Machine-learning estimates, not calculations

MgO (space group Fm-3m), N substituting for O next to S replacing an O atom; ML-predicted HSE06 (remark: shallow levels aren't counted); 0/-1 transition level relative to the CBM (downward) 3.8 eV
bixbyite In2O3 (space group Ia-3), S on O's site next to W on In's site; ML-predicted HSE06 (remark: shallow levels aren't counted); depth of the +5/+3 level below the CBM 1.84 eV
m-ZrO2, C_i-Cu_i complex; surrogate HSE06 (remark: shallow levels aren't counted); energy of the +1/-1 transition below the conduction band bottom 1.93 eV
2H-MoS2 (space group P6_3/mmc, hexagonal), sulfur-on-molybdenum antisite defect neighboring vanadium in an interstitial position; ML-estimated HSE (remark: shallow levels aren't counted); E_CBM - E(0/1-) 0.07 eV
β-Si3N4, I on N's site next to Ti on Si's site; surrogate HSE06 (remark: shallow levels aren't counted); CBM-referenced depth of ε(+2/+1) 3.69 eV
w-AlN, As_N-P_N complex; estimated HSE06 (remark: shallow levels aren't counted); transition level below conduction band (+1/0) 3.8 eV
silicon, Pt at a site normally held by Si in the first coordination shell of Re at a site normally held by Si; ML-estimated HSE06 (remark: shallow levels aren't counted); CBM-referenced depth of ε(0/-1) 0.18 eV
rutile TiO2 (space group P42/mnm), Si replacing a Ti atom next to an extra, interstitial Cu atom; ML-estimated HSE06 (remark: shallow levels aren't counted); E_C − ε(+2/+1) 1.62 eV
beta-Ga2O3 (space group C2/m), In at a site normally held by Ga immediately neighbouring As on the O sublattice; surrogate HSE06 (remark: shallow levels aren't counted); depth of the 0/-1 level below the CBM 1.55 eV
zircon-type HfSiO4, nearest-neighbour pair of one Y atom in place of a host Hf atom and one Cu atom in an interstitial position; estimated HSE06 (remark: shallow levels aren't counted); ε(0/-2) measured down from the conduction band edge 1.14 eV
m-HfO2, P_Hf-N_i complex; ML-HSE06 (remark: shallow levels aren't counted); +3/+2 level below the conduction band minimum 3.9 eV
zinc-blende BN, C on N's site next to Ca on B's site; ML-predicted HSE06 (remark: shallow levels aren't counted); depth of the -1/-2 level below the CBM 2.55 eV
zinc-blende InP, first-neighbour pair formed by As occupying one In site and the Ta-on-In substitution; estimated HSE06 (remark: shallow levels aren't counted); +4/+3 transition level relative to the CBM (downward) 1.34 eV
4H-SiC, vacancy of Si next to interstitial Cl; ML-estimated HSE06 (remark: shallow levels aren't counted); transition level below conduction band (+1/0) 2.6 eV
zinc-blende CdTe, W_Cd substitution paired with a missing Te atom; ML-predicted HSE06 (remark: shallow levels aren't counted); +2/0 level below the conduction band minimum 0.49 eV
SiGe, ordered as zinc blende (the real alloy is random), F_i interstitial beside substitutional Re on the Ge sublattice; surrogate HSE06 (remark: shallow levels aren't counted); +2/+1 level below the conduction band minimum 0.84 eV
fluorite CaF2, Be atom at an interstitial site next to interstitial Ni; ML-estimated HSE06 (remark: shallow levels aren't counted); depth of the +3/+2 level below the CBM 5.52 eV
rutile SnO2, substitutional La on the Sn site and substitutional Ga on the O site side by side; surrogate HSE06 (remark: shallow levels aren't counted); E_C − ε(+2/0) 0.54 eV
cubic Y2O3 (space group Ia-3), tin replacing an yttrium atom beside a nitrogen atom occupying an oxygen site; ML-predicted HSE06 (remark: shallow levels aren't counted); transition level below conduction band (+4/+3) 4.69 eV
tungstenite (WS2) (space group P63/mmc), As_S-In_W complex; ML-estimated HSE06 (remark: shallow levels aren't counted); distance of the -2/-3 level below the conduction band 0.22 eV
rhombohedral LaAlO3 (space group R-3c), complex of a germanium atom occupying an aluminum site and antimony substituting for aluminum; surrogate HSE06 (remark: shallow levels aren't counted); CBM-referenced depth of ε(0/-1) 0.04 eV
alpha-GaN, Mo on Ga's site next to O on N's site; estimated HSE06 (remark: shallow levels aren't counted); +3/+2 level below the conduction band minimum 2.43 eV
α-quartz SiO2 (space group P3221), substitutional K on the Si sublattice beside a B atom occupying a Si site; estimated HSE06 (remark: shallow levels aren't counted); distance of the -1/-2 level below the conduction band 4.8 eV
diamond-cubic Ge, As on Ge's site next to interstitial K; estimated HSE06 (remark: shallow levels aren't counted); transition level below conduction band (+2/0) 0.19 eV
HfZrO4 (space group Pc), Si_Hf-Ta_Zr pair, an ordered alloy; ML-estimated HSE06 (remark: shallow levels aren't counted); transition level below conduction band (+2/+1) 4.77 eV
wurtzite BeO (space group P63mc), complex of a vacancy on the O site and interstitial Cu; ML-HSE06 (remark: shallow levels aren't counted); ε(+3/+2) measured down from the conduction band edge 7.23 eV
wurtzite ZnO, substitutional Ag on the Zn site paired with substitutional C on the Zn site at nearest-neighbour distance; estimated HSE06 (remark: shallow levels aren't counted); depth of the +2/+1 level below the CBM 2.1 eV
diamond, Au on C's site next to interstitial Co; ML-HSE06 (remark: shallow levels aren't counted); charge transition level (+1/0) below the conduction band minimum 4.38 eV
cubic ZnSe, 1NN complex of a single Sn atom replacing Zn with the Sr-on-Zn substitution; ML-estimated HSE06 (remark: shallow levels aren't counted); transition level below conduction band (+2/0) 0.81 eV
bulk 2H-WSe2, Ca substituting for W next to substitutional Ti on the W sublattice; ML-HSE06 (remark: shallow levels aren't counted); transition level below conduction band (-1/-2) 0.63 eV
α-Al2O3, I on O's site next to Zr on Al's site; surrogate HSE06 (remark: shallow levels aren't counted); charge transition level (+2/+1) below the conduction band minimum 2.63 eV
rutile GeO2, Mg_Ge substitutional defect with an interstitial K atom as its nearest neighbour; ML-estimated HSE06 (remark: shallow levels aren't counted); 0/-1 thermodynamic level below the CBM 2.93 eV